Learned estimates of DFT results for materials that may not exist (not simulated directly).

| crystal | theory | remark | electron barrier [eV] |
|---|---|---|---|
| TaMoN on AlN(10-10) | ML-r2SCAN with HSE06 band edges | this method failed a lab check | 2.66 |
| Mo on F-terminated diamond(001) | ML-r2SCAN with HSE06 band edges | this method failed a lab check | 0.90 |
| cobalt aluminide/germanium(110) Schottky contact | ML-r2SCAN with HSE06 band edges | this method failed a lab check | 0.49 |
| Nb3Te4/In2AsP(001) Schottky contact | ML-r2SCAN with HSE06 band edges | this method failed a lab check | 0.01 |
| MoPt2Si3/aluminum nitride (0001) Schottky contact | ML-r2SCAN with HSE06 band edges | this method failed a lab check | 2.83 |
| YIn3/F-terminated diamond(110) Schottky contact | ML-r2SCAN with HSE06 band edges | this method failed a lab check | 0.57 |
| ScNi2 on AlGaN2(000-1) | ML-r2SCAN with HSE06 band edges | this method failed a lab check | 1.23 |
| CoSi2 on 6H-SiC(000-1) | ML-r2SCAN with HSE06 band edges | this method failed a lab check | 1.12 |
| HfNi2Ga/c-BN(110) Schottky contact | ML-r2SCAN with HSE06 band edges | this method failed a lab check | 2.89 |
| MoNi4/F-terminated diamond(111) Schottky contact | ML-r2SCAN with HSE06 band edges | this method failed a lab check | 0.90 |
| lanthanum dicarbide/O-terminated diamond(001) Schottky contact | ML-r2SCAN with HSE06 band edges | this method failed a lab check | 3.58 |
| IrSn2 on GaN(0001) | ML-r2SCAN with HSE06 band edges | this method failed a lab check | 0.84 |